Estimates from a network trained on simulations for known or invented materials:

Ba2SrLa6O12 (space group R-3c) / ML-r2SCAN / electron effective mass 1.04 m_e
Hf2Zn7In (space group No. 115) / ML-r2SCAN / shear modulus 49 GPa
V2Ru2C3 (space group No. 12), (20-3) slab / ML-r2SCAN / surface energy 1.72 J/m2
stack with a mixed oxide of sodium (75%) and terbium (25%) between amorphous SiO2 and amorphous HfO2 / ML-r2SCAN (remark: a learned potential made the glass; this method failed a lab check; the HfO2 is largely crystalline) / threshold shift -1.353 V
β-AlIn0.25Ga0.75O3/β-Ga2O3 on β-In2O3(−201) / an ML model of a dielectric-dependent hybrid + SOC (remark: this method failed a lab check) / electron barrier from the first layer into the second -0.66 eV
ScCoSi (space group No. 62), (101) slab / ML-r2SCAN / surface energy 1.57 J/m2
MnTeS4 (space group No. 10) / ML-r²SCAN+rVV10 (remark: without LO-TO splitting) / highest zone-center phonon 351 cm-1
SrAgInP2 (space group P3m1) / ML-r2SCAN (remark: without LO-TO splitting) / highest zone-center phonon 280 cm-1
GaAs/Al0.5Ga0.5As0.25P0.75 on AlP(001) / ML-HSE06 + SOC (remark: this method failed a lab check) / electron barrier from the first layer into the second -0.21 eV
Ho6Mg2Cd3NiO15 (space group No. 18), calculated at 300 K / ML-r2SCAN / isotopically pure lattice thermal conductivity 4.5 W/(m K)
Lu3Mg3Al4P3O9 (space group No. 1) / ML-HSE06 / predicted band gap 2.70 eV
La0.5Bi0.5ScO3/La0.5Y0.5LuO3 on Sr0.5Pb0.5Zr0.5Sn0.5O3(001) / an ML model of a dielectric-dependent hybrid + SOC (remark: this method failed a lab check) / electron barrier from the first layer into the second 2.48 eV